Rough figures, taken from calculations and perturbed at random

{"compound": "β-Si3N4", "system": "Al on Si's site next to Si on N's site", "method": "approximate HSE06", "binding energy (positive if they attract) (Al_Si(0) + Si_N(+2) → Al_Si–Si_N(+2)) [eV]": 2.48}
{"compound": "fcc Au", "system": "N in interstitial configuration", "method": "approximate r2SCAN", "migration barrier (in all three dimensions) [eV]": 0.68}
{"compound": "wurtzite ZnO", "space_group": "P63mc", "system": "complex of silicon substituting for zinc and a missing oxygen atom", "method": "approximate HSE06", "binding energy (attraction positive) for Si_Zn(+2) + v_O(0) → Si_Zn–v_O(+2) [eV]": -1.16}
{"compound": "Hf0.5Zr0.5O2 in hafnia's polar orthorhombic form, with Hf and Zr in alternate (001) planes", "system": "V_O defect and substitutional Si on the Hf site on neighbouring sites", "method": "approximate HSE06", "E_C − ε(+2/0) [eV]": 1.69}